Machine-learning estimates, not calculations

Zn(0001)/Ta2Te3(20-1) interface
functional: estimated r2SCAN+rVV10
work of separation per unit area: 0.5 J m-2

Cu(001) on Mo2N(100) (anti-anatase structure)
functional: estimated r2SCAN+rVV10
remark: this method has passed no lab check, and failed one on pairs that react
interface separation energy: 3 J m-2

BaNbO3(110)/Cu2O(110) interface
functional: estimated r2SCAN+rVV10
remark: this method failed a lab check: work of separation
work of separation per unit area: 1.4 J m-2

Pbcn Rh2S3(100) on Fm-3m SrSe(100)
functional: estimated r2SCAN+rVV10
work of separation per unit area: 1.1 J m-2

Fd-3m YRh2(110) on Fm-3m VH2(111)
functional: estimated r2SCAN+rVV10
work of separation per unit area: 2.8 J m-2

Cu3Au(111) on Sn-ended SrSnO3(010) (orthorhombic perovskite structure)
functional: estimated r2SCAN+rVV10
remark: this method failed a lab check: a work of adhesion's change between two substrates
interface separation energy: 1.5 J m-2

Cu(001) on top of Co2Si-type Ni2Si(100)
functional: estimated r2SCAN+rVV10
remark: this method has passed no lab check, and failed one on pairs that react
interface separation energy: 3.2 J m-2

Rb2Se(111)/PdF4(100) interface
functional: estimated r2SCAN+rVV10
work of separation per unit area: 1.8 J m-2

RuAl(110)/BaAg2(121) interface
functional: estimated r2SCAN+rVV10
work of separation per unit area: 2 J m-2

AgGaSe2(103)/MgSiAs2(100) interface
functional: estimated r2SCAN+rVV10
work of separation per unit area: 1 J m-2

MgPd(111)/YPd3(111) interface
functional: estimated r2SCAN+rVV10
work of separation per unit area: 2.7 J m-2

Gd2BiO2(001)/Pt2Si(112) interface
functional: estimated r2SCAN+rVV10
work of separation per unit area: 2.9 J m-2

TiSe(10-10)/LiTl(100) interface
functional: estimated r2SCAN+rVV10
work of separation per unit area: 1 J m-2

Nb3B4(001)/Ti5Se4(100) interface
functional: estimated r2SCAN+rVV10
work of separation per unit area: 1.9 J m-2

Mo2C(101)/Li(110) interface
functional: estimated r2SCAN+rVV10
work of separation per unit area: 2.5 J m-2

Y2C(0001)/Nb3Sn(110) interface
functional: estimated r2SCAN+rVV10
work of separation per unit area: 2.5 J m-2

YZn(111)/MoGe2(001) interface
functional: estimated r2SCAN+rVV10
work of separation per unit area: 3 J m-2

VNi3(101)/SrTiO3(100) interface
functional: estimated r2SCAN+rVV10
remark: this method failed a lab check: work of separation
work of separation per unit area: 3.1 J m-2

K2PtCl4(100)/SrF2(111) interface
functional: estimated r2SCAN+rVV10
work of separation per unit area: 0.2 J m-2

YMg(110)/RbYS2(10-11) interface
functional: estimated r2SCAN+rVV10
remark: this method failed a lab check: work of separation
work of separation per unit area: 0.6 J m-2

YH2(111)/YPt2(100) interface
functional: estimated r2SCAN+rVV10
work of separation per unit area: 2.2 J m-2

Ag(111)/Y2BiO2(101) interface
functional: estimated r2SCAN+rVV10
work of separation per unit area: 1 J m-2

Pd(111)/Ge(100) interface
functional: estimated r2SCAN+rVV10
remark: this method failed a lab check: work of separation
work of separation per unit area: 3.2 J m-2

Pnma Fe3C(010) on Fd-3m YNi2(111)
functional: estimated r2SCAN+rVV10
work of separation per unit area: 3.6 J m-2